compound, symmetry, theory, remark, result
triclinic RbCdInCl6, P1, ML-HSE06, -, estimated band gap 4.83 eV
LaSc0.25In0.75O3/LaGa0.75Sc0.25O3 on YGa0.75Sc0.25O3(001), -, an ML model of a dielectric-dependent hybrid + SOC, this method failed a lab check, electron barrier from the first layer into the second 0.71 eV